| Crystal | Symmetry | System | Functional | Remark | Result |
|---|---|---|---|---|---|
| Ce₂ScAlZn₂N₆ | #122 | - | ML-r²SCAN | - | maximum thickness-shear electromechanical coupling coefficient k² 2.1 % |
| HfSnO₄ | #65 | interstitial H | ML-HSE06 | further charges may be stable | charge-state transition level (1+/0) under the CBM 0.02 eV |
| Ca₃Th₂HfP₆ | #12 | - | ML-r²SCAN | - | band gap Eg neglecting spin-orbit coupling (r2SCAN) 0.39 eV |
| Ba₅Sn₂S₂ | #64 | - | ML-r2SCAN+rVV10 | - | predicted minimum direct energy gap 0.72 eV |
| Ca₂RhAl | #123 | - | ML-r²SCAN | - | visible light transmission (VLT) through a 10 nm film 43.4 % |
| LiNi₃Mo₃Rh₆ | #12 | - | ML-r²SCAN | - | inverse volume compressibility 244 GPa |
| LiCaMg₂AgN₂O | #11 | - | ML-r2SCAN+rVV10 shifted to the HSE06 gap | - | reciprocal dispersive power 9.8 |
| C₁₆H₁₆PO₂Ru | #2 | - | ML-r2SCAN+SOC | - | r2SCAN Eg w/ SOC 2.66 eV |